Surrogate-model predictions

Compound, System, Method, Remark, 0/-2 thermodynamic level (from VBM) [eV]
monoclinic HfO2, "N_i interstitial beside an extra, interstitial Li atom", surrogate HSE06, shallow levels aren't counted, 3.43